These calculated values have been blurred a little, so none is exact.

In the case of a nearest-neighbor C_Si–C_N pair in β-Si3N4, the lowest obtained energy ΔE_min at 3.11 Å defect spacing and charge -1, measured from the closest-pair configuration from approximate r²SCAN is about 1.06 eV.
Method: approximate r2SCAN+rVV10 with HSE06 band edges; property: CBO (phosphorene relative to BiOBr); structure: phosphorene on BiOBr; value: about 0.87 eV.
According to approximate r2SCAN with HSE06 band edges, the ΦBn for EuSi2 on 3C-SiC(110) (remark: this method failed its lab check) equals about 0.61 eV.
Our approximate r²SCAN estimate of the lowest obtained energy ΔE_min at 4.81 Å defect spacing and charge -1, measured from the closest-pair configuration for a nearest-neighbor Mg_Hf–F_O pair in HfZrO4 (Pc, ordered arrangement of the alloy atoms) is 0.74 eV.
The binding energy Eb for neutral pair from neutral constituents (> 0 is attractive) for a nearest-neighbor Zr_Ga–Zr_Ga pair in β-Ga2O3 (C2/m), according to approximate HSE06, is 0.0 eV.
Within approximate r2SCAN+rVV10 with HSE06 band edges, the ΦBp for the ThNi2(10-11)/LiTaO3(11-20) contact (remark: this method failed a lab check: a barrier's change between two metals on one substrate) comes to 4.48 eV.
The approximate r²SCAN (+1/0) CTL above the VBM for a vacancy of B next to a vacancy of N in BN (F-43m) is about 1.8 eV.
Note on a nearest-neighbor S_O–Fe_Ga pair in monoclinic Ga2O3: metastable (+1/0) CTL above the VBM with approximate HSE06 is 1.2 eV.
Approximate HSE06 with spin–orbit coupling puts the CBO (Hg0.1875Cd0.8125S0.6875Se0.3125 relative to Hg0.3125Mg0.6875S0.75Se0.1875Te0.0625) for the Hg0.3125Mg0.6875S0.75Se0.1875Te0.0625–Hg0.1875Cd0.8125S0.6875Se0.3125 heterointerface (substrate: InP(001)) at -0.64 eV.
